Compound & Method & Remark & n-type Schottky barrier height [eV] \\
\hline
Hf3Rh5 on Ge(001) & ML-r2SCAN with HSE06 band edges & this method failed a lab check & 0.55 \\
NiAl/Si(110) contact & ML-r2SCAN with HSE06 band edges & this method failed a lab check & 0.48 \\
CrB/AlGaAs2(001) contact & ML-r2SCAN with HSE06 band edges & this method failed a lab check & 0.91 \\
NbRh on ZnO(000-1) & ML-r2SCAN with HSE06 band edges & this method failed a lab check & 0.03 \\
Sc5Si3/Si(111) contact, with segregated Ga & ML-r2SCAN with HSE06 band edges & this method failed a lab check & 0.28 \\
V3Si/4H-SiC(0001) contact & ML-r2SCAN with HSE06 band edges & this method failed a lab check & 0.93 \\
Pd2Ge/Si(111) contact, with segregated In & ML-r2SCAN with HSE06 band edges & this method failed a lab check & 0.61 \\
ScRh/SiGe(001) contact & ML-r2SCAN with HSE06 band edges & this method failed a lab check & 0.43 \\
Ti3Au on GaN(000-1) & ML-r2SCAN with HSE06 band edges & this method failed a lab check & 0.64 \\
MgB2/GaAs(001) contact & ML-r2SCAN with HSE06 band edges & this method failed a lab check & 0.40 \\
Ni3Ge on InGaP2(001) & ML-r2SCAN with HSE06 band edges & this method failed a lab check & 0.85 \\
TiRu/Si(110) contact & ML-r2SCAN with HSE06 band edges & this method failed a lab check & 0.43 \\